Q: What does ML-r²SCAN give for Zr6NiSb2 (P-62m, no. 189)?
A: The reflectance (550 nm) is 50 %.

Q: What does ML-r²SCAN give for Y2Cu3P4 (P-4m2)?
A: The reflectance (550 nm) is 46 %.

Q: What does ML-r²SCAN give for Lu2MnSi4 (Amm2, no. 38)?
A: The reflectance (550 nm) is 49 %.

Q: What does ML-r²SCAN give for Ti2RhIn6 (Cmmm)?
A: The reflectance (550 nm) is 52 %.

Q: What does ML-r²SCAN give for Zr2AsSe (P6_3/mmc, no. 194)?
A: The reflectance (550 nm) is 48 %.

Q: What does ML-r²SCAN give for ScSn4Rh5 (P4/mmm, no. 123)?
A: The reflectance (550 nm) is 47 %.

Task: estimate the ML-r²SCAN result for Ba2Pd6AgB (R-3m, no. 166).
Answer: reflectance (550 nm) 52 %

Task: estimate the ML-r²SCAN result for Sc8NbV7C16 (F-43m, no. 216).
Answer: reflectance (550 nm) 46 %

Q: What does ML-r²SCAN give for Y2BiSn3 (Cmmm, no. 65)?
A: The reflectance (550 nm) is 59 %.

Q: What does ML-r²SCAN give for ScZr2 (Cmcm, no. 63)?
A: The reflectance (550 nm) is 60 %.

Q: What does ML-r²SCAN give for TiRuSiSn (F-43m, no. 216)?
A: The reflectance (550 nm) is 52 %.

Task: estimate the ML-r²SCAN result for Hf2Ta7Nb6Ni8Pd (R3m, no. 160).
Answer: reflectance (550 nm) 58 %

Q: What does ML-r²SCAN give for Sc4Ba3 (P6/mmm, no. 191)?
A: The reflectance (550 nm) is 54 %.

Task: estimate the ML-r²SCAN result for Ni2OsIr2 (C2/m, no. 12).
Answer: reflectance (550 nm) 71 %

Task: estimate the ML-r²SCAN result for Sc3Au2Cu3 (Cc, no. 9).
Answer: reflectance (550 nm) 49 %

Task: estimate the ML-r²SCAN result for BaSr3In12Ag (C2/m, no. 12).
Answer: reflectance (550 nm) 69 %